BaAu2SnTe4 (P6_3/mmc)
functional: ML-DFT-r2SCAN
bulk modulus: 35 GPa

PbSnO3/Ba0.5Pb0.5TiO3 heterostructure on a (001) LaAl0.5Lu0.5O3 substrate
functional: an ML model of a dielectric-dependent hybrid + spin-orbit coupling
remark: this method failed a lab check
hole barrier from the first layer into the second: -0.3 eV

monolayer SnS on VN(100)
functional: ML-r²SCAN+rVV10
unrelaxed work of separation: 0.7 J/m²

Li2Cu2ZrS4 (C2/m)
functional: ML-DFT-r2SCAN
mean electron effective mass: 0.5 electron masses

RbTlSbF5 (Cmcm)
functional: ML-DFT-HSE06
predicted band gap: 5.3 eV

SnSe(010) [Cmcm] deposited on fcc Cu(110), lattice match 4
functional: ML-r²SCAN+rVV10
remark: this method failed a lab check
work of separation: 1.4 J/m²

orthorhombic As2O5, point defect F_O
functional: an ML model of the study of a defect (r²SCAN, against HSE06's band edges, with one trapped carrier's self-interaction removed)
remark: further charges may be stable
defect's formation energy in mid-gap, under the growth that favours it: -0.2 eV

Lu3NCl3 (I4_132)
functional: ML-r²SCAN, from the Fermi surface
mean plasma frequency: 1.9 eV